Surrogate-model predictions

Task: estimate the surrogate r2SCAN+rVV10 result for Fm-3m Cu(100) on Pnma LaAsTe(001) (remark: this method failed a lab check: work of separation).
Answer: work of interfacial separation 1.49 J/m²

Task: estimate the surrogate r2SCAN+rVV10 result for a film of Sr$_4$As$_2$O (001) on ZrGeO$_4$ (001).
Answer: work of interfacial separation 0.99 J/m²

Task: estimate the surrogate r2SCAN+rVV10 result for a Be (0001)/Ta$_2$O$_5$ (100) stack (remark: this method failed a lab check: a work of adhesion's change between two substrates).
Answer: work of separation (WoS) 0.81 J/m²

Task: estimate the surrogate r2SCAN+rVV10 result for Pnnm RuSb2(010) on R-3m KLuS2(10-11).
Answer: work of interfacial separation 0.52 J/m²

Task: estimate the surrogate r2SCAN+rVV10 result for a film of Al (100) on Ba$_2$ZnSb$_2$ (010) (remark: this method failed a lab check: work of separation).
Answer: work of interfacial separation 0.74 J/m²

Q: What does surrogate r2SCAN+rVV10 give for a film of AcCl$_3$ (10$\bar{1}$0) on Bi$_2$O$_2$Te (101)?
A: The work of interfacial separation is 0.22 J/m².

Q: What does surrogate r2SCAN+rVV10 give for C2/m CuAl(001) on P42/ncm AuBr(001) (remark: this method failed a lab check: work of separation)?
A: The work of interfacial separation is 0.68 J/m².

Task: estimate the surrogate r2SCAN+rVV10 result for Pm-3m LaCd(111) on Pm-3m ZrIr3(100).
Answer: work of interfacial separation 3.9 J/m²

Q: What does surrogate r2SCAN+rVV10 give for a film of Nb$_2$C (201) on V$_2$B$_3$ (010)?
A: The work of interfacial separation is 5.61 J/m².

Task: estimate the surrogate r2SCAN+rVV10 result for a film of IrO$_2$ (101) on TiAl (101).
Answer: work of interfacial separation 5.22 J/m²

Task: estimate the surrogate r2SCAN+rVV10 result for a film of TaBO$_4$ (110) on YAlO$_3$ (110).
Answer: work of interfacial separation 1.27 J/m²

Task: estimate the surrogate r2SCAN+rVV10 result for a film of Pd$_{20}$Te$_7$ (11$\bar{2}$0) on NdPt$_2$ (100).
Answer: work of interfacial separation 2.82 J/m²

Task: estimate the surrogate r2SCAN+rVV10 result for a film of HoTe (100) on FePt (100).
Answer: work of interfacial separation 2.48 J/m²

Task: estimate the surrogate r2SCAN+rVV10 result for a film of Ti$_3$B$_4$ (001) on PrPt$_2$ (110).
Answer: work of interfacial separation 3.45 J/m²

Task: estimate the surrogate r2SCAN+rVV10 result for a film of V$_2$AlC (0001) on Nb$_5$N$_6$ (10$\bar{1}$2).
Answer: work of interfacial separation 3.75 J/m²

Q: What does surrogate r2SCAN+rVV10 give for a film of LiGa (110) on fcc Co (111)?
A: The work of interfacial separation is 2.89 J/m².

Q: What does surrogate r2SCAN+rVV10 give for Nb(110) on YTaO4(010) (M′-fergusonite structure) (remark: this method failed a lab check: a work of adhesion's change between two substrates)?
A: The work of separation (WoS) is 1.53 J/m².

Task: estimate the surrogate r2SCAN+rVV10 result for P-421c Pd4S(100) on Pnnm Pd2B(101).
Answer: work of interfacial separation 3.78 J/m²

Q: What does surrogate r2SCAN+rVV10 give for a film of Ca (100) on NaTmS$_2$ (10$\bar{1}$4) (remark: this method failed a lab check: work of separation)?
A: The work of interfacial separation is 1.38 J/m².

Q: What does surrogate r2SCAN+rVV10 give for a film of V$_3$B$_2$ (201) on ScPd$_3$ (100)?
A: The work of interfacial separation is 3.89 J/m².

Q: What does surrogate r2SCAN+rVV10 give for Fd-3m Bi2Ru2O7(110) on Cmcm NaAlF4(010) (remark: this method failed a lab check: work of separation)?
A: The work of interfacial separation is 0.92 J/m².

Q: What does surrogate r2SCAN+rVV10 give for a film of FePd (001) on BaZnO$_2$ (10$\bar{1}$2) (remark: this method failed a lab check: work of separation)?
A: The work of interfacial separation is 2 J/m².

Task: estimate the surrogate r2SCAN+rVV10 result for a film of Ti$_2$N (111) on Ag (100).
Answer: work of interfacial separation 2.81 J/m²

Task: estimate the surrogate r2SCAN+rVV10 result for a film of Bi2O2S(110) [Pnnm] on BaSnF6(11-20) [R-3].
Answer: work of interfacial separation 0.33 J/m²